Properties predicted by machine learning for possibly hypothetical materials (not simulated directly):

delafossite-type CuNdO2, V(Nd) (q = 0) center, Nd-rich conditions; ML-r²SCAN; E_form: 10.99 eV
amorphous Si68Ta18Sr14 oxide; ML-r²SCAN (remark: a learned potential made the glass); formation energy E_f: -2.99 eV/atom
Sn2Sr5O9 [P42/mnm], (101)-oriented surface, from the bulk band edges; ML-r²SCAN; VBM depth below vacuum: 4.96 eV
OsCs2O3 [P63/mmc]; ML-r²SCAN+rVV10; formation energy per atom: -1.47 eV/atom
monolayer BiOBr on Ta2Se; ML-r²SCAN+rVV10; Wad (unrelaxed): 0.27 J m-2
NpCs2F6 [P-3m1]; ML-r²SCAN; electron effective mass m*: 39 m0
Na2Se homobilayer; ML-r²SCAN+rVV10 (remark: this method failed a lab check); separation work: 0.273 J m-2
amorphous Bi49Pb30Al21 oxide; ML-r²SCAN+rVV10 (remark: a learned potential made the glass); mass density: 7.55 g cm⁻³